Approximate values from a learned model for real and hypothetical materials:

We ran ML-r2SCAN on Ga4 Mg1 Ru1 (space group I4/mcm) and found that its σ_abs/V for a small spherical nanoparticle in water at λ = 400–700 nm is 12.3 μm²/μm³.